Estimated by a model fitted to DFT

crystal & theory & remark & work of separation [J/m²] \\
\hline
Mg2GeO4(110) [Fd-3m] with a WN(10-10) [P-6m2] overlayer & ML-r²SCAN+rVV10 & this method failed a lab check: work of separation & 1.19 \\
NaTmS2(0001) [R-3m] with an Au(111) [Fm-3m] overlayer & ML-r²SCAN+rVV10 & this method failed a lab check: work of separation & 0.5 \\
BaF2(111) [Fm-3m] with an YbIn(100) [Pm-3m] overlayer & ML-r²SCAN+rVV10 & this method failed a lab check: work of separation & 0.76 \\
Co(0001) deposited on ZrO2(100) (polar orthorhombic hafnia type) & ML-r²SCAN+rVV10 & this method failed a lab check: a work of adhesion's change between two substrates & 1.48 \\
CdCl2(0001) [R-3m] with a ScS(100) [Fm-3m] overlayer & ML-r²SCAN+rVV10 & this method failed a lab check: work of separation & 0.37 \\
AlN(11-20) [P63mc] with a GaAs(110) [F-43m] overlayer & ML-r²SCAN+rVV10 & - & 0.98 \\
Rb2O(111) [Fm-3m] with a Ta(111) [Im-3m] overlayer & ML-r²SCAN+rVV10 & this method failed a lab check: work of separation & 2.08 \\
ZnTe(110) [F-43m] with a ZrS2(0001) [P-3m1] overlayer & ML-r²SCAN+rVV10 & - & 0.19 \\
Cu3Au(111) [Pm-3m] with a Ti2C(111) [Fd-3m] overlayer & ML-r²SCAN+rVV10 & - & 4.12 \\
NbSe3(10-1) [P21/m] with an Ir(111) [Fm-3m] overlayer & ML-r²SCAN+rVV10 & - & 1.26 \\
CaAg(001) [Cmcm] with an YGa2(0001) [P6/mmm] overlayer & ML-r²SCAN+rVV10 & - & 1.8 \\
I4/mcm V5Si3(101) on C2/c ZnSiO3(100) & ML-r²SCAN+rVV10 & this method failed a lab check: work of separation & 2.58 \\
Ni3P(101) [I-4] with a W(110) [Im-3m] overlayer & ML-r²SCAN+rVV10 & - & 4.72 \\
Zr3GeO8(001) [I-42m] with a LaPb3(100) [Pm-3m] overlayer & ML-r²SCAN+rVV10 & this method failed a lab check: work of separation & 1.81 \\
RuAs2(001) [Pnnm] with a PtSi(100) [Pnma] overlayer & ML-r²SCAN+rVV10 & this method failed a lab check: work of separation & 2.72 \\
Fm-3m Co2FeAl(111) on C2/m TaAs2(20-1) & ML-r²SCAN+rVV10 & - & 2.97 \\